{"formula": "In0.1875Ga0.8125As0.1875Sb0.8125/CdSe heterostructure grown on GaSb(001)", "xc": "ML-HSE06 + SOC", "remark": "this method failed a lab check", "valence band offset of the first layer with respect to the second layer [eV]": 1.36}
{"formula": "AlSb/Zn0.0625Cd0.3125Mg0.625Se heterostructure grown on InP(001)", "xc": "ML-HSE06 + SOC", "remark": "this method failed a lab check", "valence band offset of the first layer with respect to the second layer [eV]": 1.97}
{"formula": "Zn0.8125Mg0.1875O/AlN heterostructure grown on Al0.1875Ga0.8125N(10−10)", "xc": "ML-HSE06 + SOC", "remark": "this method failed a lab check", "valence band offset of the first layer with respect to the second layer [eV]": 0.65}
{"formula": "Al0.0625Ga0.9375As0.5625Sb0.4375/AlAs on GaAs(110)", "xc": "ML-HSE06 + SOC", "remark": "this method failed a lab check", "valence band offset of the first layer with respect to the second layer [eV]": 1.19}
{"formula": "Si0.875Ge0.0625Sn0.0625/AlP0.8125As0.1875 heterostructure grown on AlAs(110)", "xc": "ML-HSE06 + SOC", "remark": "this method failed a lab check", "valence band offset of the first layer with respect to the second layer [eV]": 0.85}
{"formula": "In0.625Ga0.375As/In0.875Ga0.125As0.3125P0.6875 on In0.625Ga0.375P(001)", "xc": "ML-HSE06 + SOC", "remark": "this method failed a lab check", "valence band offset of the first layer with respect to the second layer [eV]": 0.32}
{"formula": "Cd0.75Mg0.25S0.875Se0.125/Al0.75In0.25As heterostructure grown on InP(001)", "xc": "ML-HSE06 + SOC", "remark": "this method failed a lab check", "valence band offset of the first layer with respect to the second layer [eV]": -1.26}
{"formula": "Ga0.6875In0.3125As/Al0.75In0.25As heterostructure grown on Si0.5Ge0.5(001)", "xc": "ML-HSE06 + SOC", "remark": "this method failed a lab check", "valence band offset of the first layer with respect to the second layer [eV]": 0.44}
{"formula": "In0.25Ga0.75As0.25Sb0.75/InAs heterostructure grown on InP(001)", "xc": "ML-HSE06 + SOC", "remark": "this method failed a lab check", "valence band offset of the first layer with respect to the second layer [eV]": 0.60}
{"formula": "Zn0.25Mg0.75S0.4375Te0.5625/AlSb on ZnTe(001)", "xc": "ML-HSE06 + SOC", "remark": "this method failed a lab check", "valence band offset of the first layer with respect to the second layer [eV]": -1.32}
{"formula": "ZnS0.375Se0.25Te0.375/AlAs heterostructure grown on GaAs(110)", "xc": "ML-HSE06 + SOC", "remark": "this method failed a lab check", "valence band offset of the first layer with respect to the second layer [eV]": -0.05}
{"formula": "Al0.8125Ga0.1875As0.75Sb0.25/Al0.9375In0.0625As heterostructure grown on InAs(001)", "xc": "ML-HSE06 + SOC", "remark": "this method failed a lab check", "valence band offset of the first layer with respect to the second layer [eV]": 0.24}
{"formula": "InAs/Ga0.8125In0.1875As heterostructure grown on GaP(001)", "xc": "ML-HSE06 + SOC", "remark": "this method failed a lab check", "valence band offset of the first layer with respect to the second layer [eV]": 0.28}
{"formula": "Cd0.6875Zn0.3125Te/Mg0.875Cd0.125Te heterostructure grown on Zn0.375Cd0.625Te(001)", "xc": "ML-HSE06 + SOC", "remark": "this method failed a lab check", "valence band offset of the first layer with respect to the second layer [eV]": 0.62}
{"formula": "In0.3125Al0.4375Ga0.25N/Ga0.8125In0.1875N heterostructure grown on Al0.625Ga0.375N(0001)", "xc": "ML-HSE06 + SOC", "remark": "this method failed a lab check", "valence band offset of the first layer with respect to the second layer [eV]": -0.13}
{"formula": "GaSb0.4375As0.5625/Al0.8125In0.1875As heterostructure grown on InP(001)", "xc": "ML-HSE06 + SOC", "remark": "this method failed a lab check", "valence band offset of the first layer with respect to the second layer [eV]": 0.73}
{"formula": "In0.3125Ga0.6875As0.1875Sb0.8125/In0.25Ga0.75As0.625P0.375 heterostructure grown on GaSb(001)", "xc": "ML-HSE06 + SOC", "remark": "this method failed a lab check", "valence band offset of the first layer with respect to the second layer [eV]": 0.34}
{"formula": "In0.0625Ga0.9375As0.5Sb0.5/GaSb0.25As0.75 heterostructure grown on GaAs(001)", "xc": "ML-HSE06 + SOC", "remark": "this method failed a lab check", "valence band offset of the first layer with respect to the second layer [eV]": 0.28}
{"formula": "ZnSe0.75S0.25/AlP0.4375As0.5625 heterostructure grown on In0.3125Ga0.6875As(001)", "xc": "ML-HSE06 + SOC", "remark": "this method failed a lab check", "valence band offset of the first layer with respect to the second layer [eV]": -0.37}
{"formula": "Ge0.625Si0.375/Ge0.28125Si0.71875 heterostructure grown on Ge(001)", "xc": "ML-HSE06 + SOC", "remark": "this method failed a lab check", "valence band offset of the first layer with respect to the second layer [eV]": 0.17}
{"formula": "Zn0.4375Mg0.5625S0.6875Te0.3125/Mg0.875Hg0.125S heterostructure grown on GaAs(001)", "xc": "ML-HSE06 + SOC", "remark": "this method failed a lab check", "valence band offset of the first layer with respect to the second layer [eV]": 1.46}
{"formula": "InN/Cd0.6875Mg0.3125Se0.125Te0.875 heterostructure grown on In0.8125Ga0.1875Sb(001)", "xc": "ML-HSE06 + SOC", "remark": "this method failed a lab check", "valence band offset of the first layer with respect to the second layer [eV]": 0.30}
{"formula": "In0.5Al0.5As0.8125Sb0.1875/Al0.0625Ga0.9375As0.75P0.25 heterostructure grown on GaAs(001)", "xc": "ML-HSE06 + SOC", "remark": "this method failed a lab check", "valence band offset of the first layer with respect to the second layer [eV]": 0.34}
{"formula": "Zn0.375Hg0.625S/Cd0.8125Mg0.1875S0.8125Te0.1875 heterostructure grown on MgS0.25Se0.75(001)", "xc": "ML-HSE06 + SOC", "remark": "this method failed a lab check", "valence band offset of the first layer with respect to the second layer [eV]": 0.02}